Machine-learning estimates for known or invented materials:

SnCuYTe3 (space group P2_1/m), Te self-interstitial (Te_i); ML-r²SCAN+rVV10 with HSE06 band edges (remark: further charges may be stable); (+1/0) donor level above the valence band 0.24 eV